According to ML-r2SCAN, SbScO4 [I41/amd] has a universal elastic anisotropy (A_U) of 1.57.
At the ML-r²SCAN+U level, Sc2GeSbO6 [R3] (at 300 K) shows a phonon thermal diffusivity of 1.45 mm²/s.
According to ML-r2SCAN, KCaReH9 [Pnma] has a total DOS at the Fermi energy calculated with SOC of 0.127 per eV per atom.
At the ML-r²SCAN shifted to the HSE06 gap level, K2Bi(IO3)5 [P-1] shows a 589 nm birefringence of 0.097.
At the ML-r2SCAN level, Ti11Nb4Sn6CO6 [P-43m] shows a square root of the mean-square Fermi velocity of 2.47 ×10⁵ m/s.
At the ML-r²SCAN shifted to the HSE06 gap level, SrB5O7Cl3 [Cmc21] shows a refractive index n_c at 589 nm of 1.60.
At the ML-r2SCAN level, Be2TeZnP4 [P-4m2] shows a vibrational Helmholtz energy A_vib at 100 K of 56.1 meV/atom.
According to ML-r2SCAN, Mg2RuInN [C2/m] has a C44 of 53.2 GPa.
At the ML-r2SCAN level, Ga20Fe3Co24Os [I-4m2] shows a longitudinal wave speed c_L of 5.64 km/s.
According to ML-r2SCAN, AlIn3Ga12As4P12 [I-42m] has a specific heat capacity at constant volume c_V (T = 298 K) of 0.379 J/g·K.
According to ML-r²SCAN+rVV10 and r²SCAN, Al2SbN [I-42d] has a highest electromechanical coupling constant K² (thickness mode) of 0.49 %.
At the ML-r2SCAN level, Hf2AgAu [Cmcm] shows a lightness (L*) of 77.9.